Surrogate-model predictions

* HfTe3(001)/ZrMo2O8(001): ML-r2SCAN+rVV10 (remark: this method failed a lab check: work of separation) work of separation W_sep 0.4 J m-2
* SrMg(111)/BeSe(110): ML-r2SCAN+rVV10 (remark: this method failed a lab check: work of separation) work of separation W_sep 0.8 J m-2
* InAs(111)A/Bi2Te2S(0001): ML-r2SCAN+rVV10 work of separation W_sep 0.3 J m-2
* TiGa3(101)/Re(0001): ML-r2SCAN+rVV10 work of separation W_sep 4.1 J m-2
* YPd3(100)/PbTe(100): ML-r2SCAN+rVV10 (remark: this method failed a lab check: work of separation) work of separation W_sep 1.8 J m-2
* Im-3m Nb(110) on P-3m1 Ge2Sb2Te5(0001): ML-r2SCAN+rVV10 (remark: this method failed a lab check: work of separation) work of separation W_sep 2.3 J m-2
* Cu3Al(001)/Nb3Ge(100): ML-r2SCAN+rVV10 work of separation W_sep 3.2 J m-2
* Cmcm CrB(111) on Pm-3m TbHg(111): ML-r2SCAN+rVV10 work of separation W_sep 3.1 J m-2
* Au(111)/Ag(110): ML-r2SCAN+rVV10 work of separation W_sep 2.2 J m-2
* ZrGeTe4(010)/ThNiSn(110): ML-r2SCAN+rVV10 work of separation W_sep 1.2 J m-2
* LaCuO3(10-14)/InGaP2(112) [zincblende (110)]: ML-r2SCAN+rVV10 (remark: this method failed a lab check: work of separation) work of separation W_sep 2.5 J m-2
* K2SO4(100)/Ba3As2O8(0001): ML-r2SCAN+rVV10 work of separation W_sep 0.7 J m-2